Estimates, from a fitted model

Columns: ML-estimated hardness [GPa]; ML-estimated room-temperature thermal conductivity [W m⁻¹ K⁻¹]; ML-estimated Debye temperature [K]; ML-estimated atomic volume [Å³]; ML-estimated heat of formation [eV/atom]
EuSi3 = 5.4 9.6 384 18.67 -0.44
Os0.1Ru0.9 = 4.14 88 525 13.65 0.00
Cr1 Nb1 Sm1 V1 Zr1 = 3.84 4.81 229 19.63 -0.01
Mn2 O8 Si3 = 9.1 3.77 621 10.39 -2.83
Bi1 Fe1 S1 (Pbca) = 3.40 3.46 280 19.22 -0.26
Sb4 Si1 Te3 = 1.01 0.89 185 29.9 -0.13
Fe3 Na1 S5 Sb1 = 1.93 2.00 257 20.2 -0.64
Au1 P2 = 5.2 2.69 284 18.55 -0.13
Cd1 O3 Pt2 = 6.2 6.1 292 12.47 -0.77
C1 Ru2 = 10.3 19.1 477 11.18 0.14
Co2 H3 = 6.3 24.6 619 6.14 0.03
Tb$_{3}$Co$_{2.6}$Si$_{1.4}$ = 6.8 2.57 300 18.81 -0.55
tantalum monosulfide = 6.0 25.2 357 15.57 -0.92
NaAl$_{0.97}$Mn$_{0.03}$Si (P4/nmm) = 2.36 3.96 370 21.1 -0.19
Zr3CN2 = 19.4 62 640 12.32 -1.67
PrMn2O2 = 6.7 3.50 369 13.98 -2.23
CsAlS2 (I-42d) = 1.60 1.64 200 29.2 -1.59
Ge1 O1 Y1 = 7.0 9.3 356 17.70 -2.37